A fitted model's guesses for materials that may not exist.

When Ti on Al's site in AlN (space group P63mc) is calculated with ML-r²SCAN with HSE06 band edges (remark: further charges may be stable), the transition level ε(0/-) measured from the VBM is 5.07 eV.

We ran ML-r2SCAN on the (2-1-12) facet of Sc6Sb2SeBr6 (space group P-31m, #162) and found that its work function Φ is 3.67 eV.

When La9Mg3Co2 (space group P-3m1) is calculated with ML-r2SCAN, the ω_p is 2.56 eV.

We ran ML-HSE06 on a substitutional hafnium impurity at the lanthanum site in La2O3 (space group Pnma, #62) (remark: further charges may be stable) and found that its transition level ε(+/0) measured from the VBM is 4.21 eV.

We ran ML-r²SCAN+rVV10 on amorphous B76Zn24 oxynitride with 58% N (remark: a learned potential made the glass) and found that its ΔE_f is -1.42 eV per atom.

When C24H26F2Si2 (space group P-1, #2) is calculated with ML-r²SCAN+rVV10, the shear modulus G is 4.62 GPa.

We ran ML-r²SCAN+rVV10 on the LaGa2(0001) (P6/mmm)/GaAs(110) (F-43m) interface (remark: this method failed a lab check) and found that its work of separation is 2.00 J m⁻².

When FeCuSeS (space group Cc, #9) (T = 300 K) is calculated with ML-r2SCAN, the isotope-pure lattice thermal conductivity (LTC) is 6.9 W m⁻¹ K⁻¹.